Estimates, from a fitted model

Columns: ML-estimated static dielectric constant; ML-estimated band gap [eV]; ML-estimated volume per atom [Å³]
Mg$_2$Cd$_3$Ge$_2$P$_6$ 14 1.55 22.0
Y2NiO4 19 3.39 12.10
Ge$_3$BiBr$_{15}$ 6.4 2.81 34.6
PRbS (Pnma, no. 62) 7.2 2.34 30.2
CaCo$_{0.92}$Al$_{0.16}$Si$_{1.82}$Ge$_{0.1}$O$_6$ (C2/c, no. 15) 8 3.86 11.13
Ba2TaGdO6 39 4.61 15.35
YbSnSbS6 23 1.36 23.0
Ba$_3$MgSnS$_6$ 12 2.74 26.5
BaTb$_3$Ta$_3$Ti$_5$O$_{23}$ 55 3.42 12.40
Sr$_3$WS$_6$ 15 2.02 25.0
Be$_{0.9}$Co$_{0.1}$F$_2$ 4.3 5.84 11.12
Rb$_2$Al$_2$Bi$_2$O$_7$ 11 3.79 18.01
Cu$_3$Ge$_4$Sm$_4$FeO$_{18}$ 13 2.55 12.62
SrPr$_2$ZnO$_5$ 24 4.43 14.23
Na$_3$TaGa$_{0.0061}$B$_{0.0699}$O$_{4.115}$ 12 4.50 12.40
Ca3TiGe6N6O8 14 3.54 13.26